Machine-learning estimates, not calculations

ML-estimated r2SCAN+rVV10 predicts that P63/mmc Ti2GaN(0001) on P21212 Pd7Se4(100) has a work of separation of 4.23 J/m².
ML-estimated r2SCAN+rVV10 gives rhombohedral nickel titanate (0001) with a trigonal CaMg2As2(0001) overlayer a work of separation of 1.66 J/m².
ML-estimated r2SCAN+rVV10 gives orthorhombic yttrium orthoaluminate (110) with a high-temperature hexagonal barium aluminate (0001) overlayer a work of separation of 2.17 J/m².
ML-estimated r2SCAN+rVV10 gives hexagonal zirconium(0001) with a body-centered cubic molybdenum(100) overlayer a work of separation of 4.78 J/m².
ML-estimated r2SCAN+rVV10 predicts that orthorhombic FeAl3Si2(001) with a cubic SrMg(110) overlayer has a work of separation of 2.13 J/m².
ML-estimated r2SCAN+rVV10 predicts that monoclinic strontium metasilicate (11-1) with a Co2Si-type dinickel germanide (100) overlayer (remark: this method failed a lab check: work of separation) has a work of separation of 0.8 J/m².
ML-estimated r2SCAN+rVV10 gives Pnma Ru2Si(001) on Pm-3m NdZn(100) a work of separation of 3.65 J/m².
ML-estimated r2SCAN+rVV10 gives P6/mmm LaCu2(10-11) on P4/nmm AgLaOS(001) (remark: this method failed a lab check: work of separation) a work of separation of 2.22 J/m².
ML-estimated r2SCAN+rVV10 predicts that α-Ti3AlC2(0001) with an orthorhombic BaAg2(011) overlayer has a work of separation of 2.04 J/m².
ML-estimated r2SCAN+rVV10 predicts that β-DyH2(111) with a cubic TiRu(100) overlayer has a work of separation of 3.01 J/m².
ML-estimated r2SCAN+rVV10 gives Cmcm CrB(111) on P6/mmm CoSn(10-10) a work of separation of 3.19 J/m².
ML-estimated r2SCAN+rVV10 predicts that Fm-3m Pd(111) on Fm-3m Co2MnSi(110) has a work of separation of 4.37 J/m².
ML-estimated r2SCAN+rVV10 gives R-3m KErS2(0001) on I-42d CuInSe2(101) a work of separation of 0.33 J/m².
ML-estimated r2SCAN+rVV10 gives hexagonal ruthenium(10-11) with a rhombohedral diyttrium carbide (10-14) overlayer a work of separation of 3.27 J/m².
ML-estimated r2SCAN+rVV10 gives spinel zinc chromite (100) with a cubic gallium arsenide (100) overlayer a work of separation of 2.12 J/m².
ML-estimated r2SCAN+rVV10 gives orthorhombic indium monosulfide (010) with a monoclinic Pt5Se4(001) overlayer (remark: this method failed a lab check: work of separation) a work of separation of 0.68 J/m².
ML-estimated r2SCAN+rVV10 gives the interface between ruthenium aluminide (110) and SrO-terminated strontium titanate (001) (cubic perovskite type) (remark: this method failed a lab check: a work of adhesion's change between two substrates) a work of separation of 0.85 J/m².
ML-estimated r2SCAN+rVV10 predicts that P6/mmm LaCu2(10-11) on Fm-3m LaH2(111) has a work of separation of 1.33 J/m².
ML-estimated r2SCAN+rVV10 gives D019 trititanium aluminide (10-10) with a monoclinic molybdenum dioxide (100) overlayer a work of separation of 3.93 J/m².
ML-estimated r2SCAN+rVV10 gives I4/mmm NbGa3(112) on R3m NiS(11-20) a work of separation of 1.97 J/m².
ML-estimated r2SCAN+rVV10 predicts that MgCu2-type ZrW2(111) with a cubic LaNi2(111) overlayer has a work of separation of 4.23 J/m².
ML-estimated r2SCAN+rVV10 predicts that Sn(100) on Ti2N(110) (anti-rutile structure) (remark: this method has passed no lab check, and failed one on pairs that react) has a work of separation of 2.7 J/m².
ML-estimated r2SCAN+rVV10 gives cubic LaPd3(100) with a body-centered cubic niobium(110) overlayer a work of separation of 4.3 J/m².
ML-estimated r2SCAN+rVV10 predicts that hexagonal gallium nitride (10-10) with an orthorhombic copper diselenide (010) overlayer (remark: this method failed a lab check: work of separation) has a work of separation of 1.14 J/m².
ML-estimated r2SCAN+rVV10 gives L12 NbRh3(100) with a full-Heusler Co2FeSi(110) overlayer a work of separation of 5.03 J/m².
ML-estimated r2SCAN+rVV10 predicts that Immm RbO(001) on F-43m AlSb(100) has a work of separation of 0.43 J/m².
ML-estimated r2SCAN+rVV10 gives rhombohedral NaTmS2(10-14) with a tetragonal Sr3Ti2O7(001) overlayer a work of separation of 1.33 J/m².
ML-estimated r2SCAN+rVV10 gives Pm-3m TaIr3(100) on R3c BiFeO3(11-20) (remark: this method failed a lab check: work of separation) a work of separation of 3.24 J/m².
ML-estimated r2SCAN+rVV10 predicts that hexagonal niobium nitride (10-12) with a C49 zirconium disilicide (010) overlayer has a work of separation of 4.2 J/m².
ML-estimated r2SCAN+rVV10 predicts that Fm-3m Au(100) on I4/m XeIF7(001) (remark: this method failed a lab check: work of separation) has a work of separation of 0.22 J/m².
ML-estimated r2SCAN+rVV10 predicts that body-centered cubic molybdenum(100) with a NaCl-type thorium monophosphide (100) overlayer has a work of separation of 3.07 J/m².
ML-estimated r2SCAN+rVV10 predicts that anti-ThCr2Si2-type La2BiO2(101) with a face-centered cubic platinum(111) overlayer has a work of separation of 2.43 J/m².